Surrogate-model predictions

Compound; Method; Remark; Result
MgSe2(100) with a TiC(100) overlayer; surrogate r²SCAN+rVV10; this method failed a lab check: work of separation; interface separation energy 0.6 J/m2
Al(111)/anatase-type TiO2(101) interface; surrogate r²SCAN+rVV10; this method failed a lab check: a work of adhesion's change between two substrates; work of interfacial separation per unit area 1.01 J/m2
Cmcm ScGe(111) on Fdd2 Y3Ge5(010); surrogate r²SCAN+rVV10; -; interface separation energy 1.57 J/m2
LaZn5(11-21) with a V3S(101) overlayer; surrogate r²SCAN+rVV10; -; interface separation energy 2.89 J/m2